{"formula": "interface between Pd₂Ge and InAs(110)", "xc": "ML-r2SCAN meta-GGA", "interface energy [J/m²]": 0.73}